crystal & space group & method & spin-splitting energy ΔE (VB) [meV] \\
\hline
AgCrF$_6$ & P$\bar{1}$ & ML-r²SCAN + spin-orbit coupling & 0.00 \\
Na$_3$ErV$_2$O$_8$ & P2$_1$/c & ML-r²SCAN + spin-orbit coupling & 0.00 \\
BiPO$_4$ & Pmn2$_1$ & ML-r²SCAN + spin-orbit coupling & 9.56 \\
RbTaO$_3$ & Amm2 & ML-r²SCAN + spin-orbit coupling & 0.49 \\
B$_2$(HPO$_3$)$_3$ & P6$_3$/m & ML-r²SCAN + spin-orbit coupling & 0.00 \\
RbTaOCl$_4$ & C2 & ML-r²SCAN + spin-orbit coupling & 12.25 \\
C$_{10}$H$_8$As$_4$O$_3$S & P2$_1$ & ML-r²SCAN + spin-orbit coupling & 0.97 \\
K(NH$_3$)$_2$NH$_2$ & P4/ncc & ML-r²SCAN + spin-orbit coupling & 0.00 \\
CsK2SBr & Cmcm & ML-r²SCAN + spin-orbit coupling & 0.00 \\
Tl3In3F14 & P-1 & ML-r²SCAN + spin-orbit coupling & 0.00 \\
GdVH12C32Se2S14 & P-1 & ML-r²SCAN + spin-orbit coupling & 0.00 \\
ThH₂Te & #59 & ML-r²SCAN + spin-orbit coupling & 0.00 \\
Bi$_3$InSe$_6$ & Cmc2$_1$ & ML-r²SCAN + spin-orbit coupling & 35.12 \\
LiZrNb$_2$Ge$_3$IrRu$_3$ & Pc & ML-r²SCAN + spin-orbit coupling & 3.15 \\
SrSe$_2$F$_{10}$ & C2/c & ML-r²SCAN + spin-orbit coupling & 0.00 \\
Ge4O3S5 & P-4n2 & ML-r²SCAN + spin-orbit coupling & 0.04 \\
C6H14N4O8Te2 & Cc & ML-r²SCAN + spin-orbit coupling & 1.77 \\
Rb$_2$Ba$_9$Ge$_2$Sb$_7$As & P$\bar{1}$ & ML-r²SCAN + spin-orbit coupling & 0.00 \\
Na$_2$SrNb$_2$O$_7$ & I4/mmm & ML-r²SCAN + spin-orbit coupling & 0.00 \\
B$_{14}$Li$_{10}$O$_4$Sn & P$\bar{1}$ & ML-r²SCAN + spin-orbit coupling & 0.00 \\
C$_{18}$H$_{26}$N$_4$Ru$_{10}$S$_2$ & P$\bar{1}$ & ML-r²SCAN + spin-orbit coupling & 0.00 \\
Sr(CdF$_2$)$_3$(PF$_6$)$_2$ & C2/m & ML-r²SCAN + spin-orbit coupling & 0.00 \\
K$_2$SrLi$_4$S$_2$O$_{10}$ & I$\bar{4}$ & ML-r²SCAN + spin-orbit coupling & 0.02 \\
Nd$_2$Ga$_2$S$_6$ & R$\bar{3}$ & ML-r²SCAN + spin-orbit coupling & 0.00 \\